# Approximate values from a learned model for real and hypothetical materials (not calculations)

ML-DFT-r2SCAN run on Hf-V-Mn compound HfV₄Mn₅ (P4/mmm) finished: mean sound speed = 3.35 km/s
ML-r2SCAN+U run on strontium tin vanadium nitride (SrSnVN₅) (C2/c) finished: distance to the next conduction band of its spin = 0.12 eV
ML-DFT-r2SCAN run on Y2PdPt6 (P-3m1) finished: interband ε2 (1.25 eV) = 34.7
ML-r2SCAN+rVV10 shifted to the HSE06 gap run on Cs₃TeSe (P-6) finished: direct absorption at 589 nm = 0.1 per μm
ML-r2SCAN + spin-orbit coupling run on Ba4Se3Te (Pmmm) finished: valence spin splitting coefficient α = 0.0000 eV Å
ML-DFT-r2SCAN run on WRhZn (P4/nmm) finished: absorption of a small sphere in water (700 to 1350 nm) = 3.25 μm²/μm³
ML-HSE06+D3 run on sodium lithium aluminum phosphide (Na₂LiAlP₂) (P-1) finished: density = 2.14 g/cm³
ML-r2SCAN+rVV10 run on LiSrCuSnSe₄ (I-4), calculated at 300 K finished: four phonon percent of heat carrying phonons scattering = 16.1
ML-DFT-r2SCAN run on Ba₂PSe (Cmmm) finished: Poisson ratio = 0.278
ML-r2SCAN+rVV10 shifted to the HSE06 gap run on Sn₂₁Se₂S₁₄Br₁₆ (P-1) finished: onset of direct absorption at 10 per μm = 2.63 eV
ML-DFT-r2SCAN run on Ta5Fe2CuC5 (P4/mmm) finished: size of the spin polarisation at Fermi level = 0.4 %
ML-DFT-r2SCAN run on Ta₂Si₂Ni₂GeW (I4/mmm) finished: resistivity times mean free path along best axis = 26.3 ×10⁻¹⁶ Ω m²